The numbers that follow are not calculations or measurements: all are machine-learned estimates of what the specified method would give. Some random noise has been added.

With exchange and correlation described by estimated r2SCAN+rVV10, the interfacial work of separation (both surfaces relaxed, impurity retained by the one that binds it more strongly) for TiN(001) deposited over 8.8e14 atoms/cm² of nitrogen on C-terminated ζ-Fe2N-type W₂C(110) (remark: this method has passed no lab check, and failed one on pairs that react) is 1.9 J/m2.
We consider Ag(111)/Hf-terminated aluminium diboride-type HfB₂(0001) with 8.4 atoms/nm² of nitrogen between film and substrate (remark: not checked against measurements), for which the estimated r²SCAN film-substrate work of separation (including relaxation, with the impurity remaining on the surface where it is more stable) is 1.15 J/m2.
In this work, the relaxed work of adhesion for an overlayer of Mo(110) on Sr-terminated orthorhombic perovskite-type SrHfO₃(010) with oxygen at an areal density of 12.0 nm^-2 at the buried interface (remark: not checked against measurements) at the estimated r²SCAN level is 0.49 J/m2.
Modelling Pt(111) on fluorite-type SrF₂(110) with chromium at a coverage of 0.73 ML where the two meet (remark: this method failed a lab check: a work of adhesion's change between two substrates) with estimated r2SCAN+rVV10, one finds that the relaxed work of separation is 1.4 J/m2.
In estimated r2SCAN+rVV10, the relaxed separation work (lower of the values for leaving the impurity on the film or on the substrate) associated with the interface between Ni(001) and SiC(110) (zinc blende type) containing a sheet density of 9.3e14 silicon atoms per cm² (remark: this method failed its lab check) is about 3.4 J/m2.
Modelling Rh(111) on rock salt-type TiN(001) with 12.3 atoms of oxygen per square nanometre between them (remark: this method has passed no lab check, and failed one on pairs that react) with estimated r2SCAN+rVV10, one finds that the work of separation is about 1.59 J/m2.
System: Sn(100) on rock salt-type NbN(001) with hydrogen at 12.4 atoms per nm² between them (remark: not checked against measurements); functional: estimated r²SCAN; interfacial work of separation: 0.50 J/m2.
For RuAl(110)/Sr-terminated orthorhombic perovskite-type SrHfO₃(101) with 6.8e14 fluorine atoms per square centimetre between film and substrate (remark: not checked against measurements), the estimated r²SCAN relaxed separation work is about 1.4 J/m2.
In the case of an interface holding zirconium at a dose of 3.4e14 cm^-2 between Rh(001) and zircon-type ZrSiO₄(101) (remark: not checked against measurements), the work of separation after relaxation from estimated r²SCAN is 2.6 J/m2.
For molybdenum disilicide-type WSi₂(001) coated with Al₃Sc(111), with chlorine at 0.92 monolayer coverage at the boundary (remark: not checked against measurements), the estimated r²SCAN relaxed separation work (lower of the values for leaving the impurity on the film or on the substrate) is 0.8 J/m2.
Estimated r2SCAN+rVV10 predicts the work of separation (relaxed, with the impurity staying on whichever surface gives the lower energy) for the Pd(111)/rock salt-type TiN(001) junction incorporating 3.4 atoms of sulfur per square nanometre (remark: this method has passed no lab check, and failed one on pairs that react) to be about 1.8 J/m2.
The estimated r2SCAN+rVV10 result for the film-substrate work of separation (including relaxation, with the impurity remaining on the surface where it is more stable) of the Ag(111)/TiO₂(110) (rutile type) junction incorporating 7.8 fluorine atoms per square nanometre (remark: this method failed a lab check: a work of adhesion's change between two substrates) is about 1.7 J/m2.
Note on Cu(111) on B-terminated aluminium diboride-type HfB₂(0001) with 6.5e14 atoms/cm² of oxygen where the two meet (remark: not checked against measurements): relaxed separation energy per unit area with estimated r²SCAN is 1.15 J/m2.
Density functional theory with estimated r²SCAN puts the relaxed adhesion energy (work per area to split the interface, minimized over which surface keeps the impurity) for lithium niobate-type LiTaO₃(10-10) coated with Tl(0001), with 1.1e15 oxygen atoms per square centimetre at the boundary (remark: not checked against measurements) at 0.2 J/m2.
The predicted work of separation for Na(110)/N-terminated TaN(0001) (tungsten carbide type) with 0.57 ML of hydrogen between film and substrate (remark: this method has passed no lab check, and failed one on pairs that react), using estimated r2SCAN+rVV10, is 1.7 J/m2.
The entry for Nb(110) on ilmenite-type MgTiO₃(10-14) with 8.0 atoms/nm² of hydrogen between them (remark: this method failed a lab check: a work of adhesion's change between two substrates) records the estimated r2SCAN+rVV10 work of separation (relaxed, with the impurity staying on whichever surface gives the lower energy) as 1.38 J/m2.
